Calculated results with some random noise added

Q: What does approximate HSE06 give for a zirconium–zirconium defect pair (Zr(Ga)–Zr(Ga)) in β-Ga2O3 [C2/m, monoclinic]?
A: The binding energy (positive if they attract) (between neutral defects) is -0.68 eV.

Task: estimate the approximate HSE06 result for a gallium–silicon defect pair (Ga(Ge)–Si(Ge)) in diamond-cubic Ge [Fd-3m, cubic].
Answer: binding energy (positive if they attract) (Fermi level at mid-gap) -0.13 eV

Task: estimate the approximate HSE06 result for a beryllium–silicon defect pair (Be(Ga)–Si(Ga)) in wurtzite GaN [P6_3mc, hexagonal].
Answer: binding energy (positive if they attract) (Fermi level at the conduction band's bottom) 0.35 eV

Task: estimate the approximate HSE06 result for Se on Si's site next to Se on Si's site in diamond cubic Si [Fd-3m].
Answer: binding energy (positive if they attract) (Fermi level at mid-gap) 1.55 eV

Q: What does approximate HSE06 give for S on C's site next to S on C's site in 4H-SiC [P63mc] (remark: S_C–S_C(+4) may not be converged)?
A: The binding energy (positive if they attract) (Fermi level at the valence band's top) is -1.94 eV.

Task: estimate the approximate HSE06 result for a gallium–gallium defect pair (Ga(As)–Ga(As)) in zinc-blende GaAs.
Answer: binding energy (positive if they attract) (Ga_As(-1) + Ga_As(-1) → Ga_As–Ga_As(-2)) 0.49 eV